Wherever a method is named below, the value is a machine-learned estimate of what it would give, not a calculation or measurement. Some random noise has been added.

Next is the silver(111)/hafnium monosilicide (111) (FeB type) boundary decorated with C at a coverage of 1/3 ML (remark: not checked against measurements), where ML-estimated r2SCAN meta-GGA puts the work of separation (relaxed separated slabs minus the joined interface, per unit area, with the impurity on its preferred side) at 1.51 J/m².
Turning to the AgMg(110)/lanthanum scandate (100) (orthorhombic perovskite type) junction incorporating Mn at an areal density of 10.9 nm^-2 (remark: not checked against measurements), the ML-estimated r2SCAN meta-GGA work of separation after relaxation amounts to about 2.3 J/m².
Within ML-estimated r2SCAN meta-GGA, the work of separation (relaxed, with the impurity staying on whichever surface gives the lower energy) for an interface holding 7.2 atoms/nm² of Ti between aluminum(001) and alumina(0001) (corundum structure) (remark: not checked against measurements) comes to 1.70 J/m².
According to ML-estimated r²SCAN+rVV10, the relaxed work of separation for the ruthenium(0001)-on-lead(II) oxide (001) (litharge type) interface carrying a sheet density of 3.2e14 N atoms per cm² (remark: this method failed a lab check: a work of adhesion's change between two substrates) equals about 0.67 J/m².
In this work, the relaxed work of separation (impurity left on the energetically preferred surface) for V-terminated trivanadium silicide (001) (A15 type) covered first with 6.9 N atoms per square nanometre and then with tungsten(110) (remark: this method has passed no lab check, and failed one on pairs that react) at the ML-estimated r²SCAN+rVV10 level is 3.98 J/m².
The value we adopt for the ML-estimated r2SCAN meta-GGA relaxed separation work of rhenium(0001)/titanium carbide (110) (rock salt type) with Al at an areal density of 9.1 nm^-2 between film and substrate (remark: not checked against measurements) is about 3.43 J/m².
Turning to the platinum(001)/lithium oxide (110) (antifluorite type) interface with O at a coverage of 0.92 ML (remark: not checked against measurements), the ML-estimated r2SCAN meta-GGA relaxed adhesion energy (work per area to split the interface, minimized over which surface keeps the impurity) amounts to 1.28 J/m².
At the ML-estimated r2SCAN meta-GGA level, the relaxed separation work (lower of the values for leaving the impurity on the film or on the substrate) for an overlayer of iridium(111) on zirconia(101) (tetragonal zirconia structure) with O impurities at 6.6e14 cm⁻² at the buried interface (remark: not checked against measurements) is about 0.51 J/m².
The ML-estimated r2SCAN meta-GGA functional places the relaxed separation energy per unit area for tantalum nitride (10-11) (ε-TaN structure) covered first with 12.2 atoms of N per square nanometre and then with yttrium(0001) (remark: not checked against measurements) at 1.5 J/m².
